These calculated values have been blurred a little, so none is exact.

In the case of a defect pair of a substitutional Sn impurity at the Hf site and a substitutional Sr impurity at the Hf site in baddeleyite-type HfO2, the metastable triple acceptor level (3−/2−) below E_c from approximate DFT-HSE06 is 0.01 eV.
The approximate DFT-HSE06 prediction for the binding energy for neutral pair from neutral constituents (energy released on pairing) of a defect pair of a substitutional Lu impurity at the Hf site and a substitutional Sc impurity at the Hf site in m-HfO2 is about 0.6 eV.
The approximate r2SCAN+rVV10 result for the energy per unit area to separate the interface into unrelaxed slabs of monolayer GeSe on Nb(110) (remark: the sheet didn't stay whole) is 4.34 J m-2.
Q: What is the approximate r2SCAN (VASP, relaxed) electron Schottky barrier shift Δφ_Bn for the Ga impurity occupying Si site 1 in the amorphous Ti0.50Si0.50 contact film on Si (sample 3, neighbouring atoms: 4 Ti and 3 Si)? A: 0.16 eV.
Entry for Ni interstitial migration in monoclinic HfO2 (q = 0): approximate DFT-r2SCAN upper-bound migration barrier for 3D percolation = about 3.10 eV.
Within the approximate DFT-HSE06 approximation, the metastable acceptor level (−/0) above E_v for F on O's site in α-quartz SiO2 (P3221) takes the value 4.93 eV.
The short answer is that the approximate DFT-r2SCAN donor level (0/+) above E_v for Ca on Al's site next to O on N's site in wurtzite AlN (P63mc) is 0.24 eV.
Going by approximate DFT-HSE06, the metastable acceptor level (−/0) below E_c for Al on Zr's site next to Al on Zr's site in HfZrO4 (Pc, an ordered alloy) (remark: the host may rearrange around Al_Zr–Al_Zr(0)) should be 3.72 eV.
The band offset shift (Si0.5Ge0.5 − Si) obtained with approximate DFT-r2SCAN for N in place of Ge or Si at the interface of Si0.5Ge0.5 on Si(001) (1.69×10¹⁴ per cm²) (remark: another sort of site lies lower; the alloy is an ordered stand-in) is 0.0 eV.
Using approximate r2SCAN+rVV10 with HSE06 band edges, we find that the valence band offset ΔE_v (positive if lower in CdPSe3) for 1L-CdPSe3/1L-PtSe2 (remark: this method failed a lab check: barrier for holes) is 0.6 eV.
With exchange and correlation described by approximate DFT-r2SCAN, the barrier to long-range migration in three dimensions for Ru-vacancy-assisted migration of Ru-site Pd in hcp Ru is 2.77 eV.
